La$_{2}$Cu$_{2}$Ag (space group #99) | ML-r2SCAN | imaginary dielectric function ε$_{2}$ (interband only) at 2 eV: 11.1